Machine-learning estimates, not calculations

Mobile interstitial Zr with charge 0 in zinc-blende ZnTe was studied in estimated r2SCAN, where its activation energy for migration equals 1.14 eV.
Within ML-r2SCAN, the Nb interstitial in the +2 charge state in Si2N2O (orthorhombic) is found to have a migration enthalpy of 0.91 eV.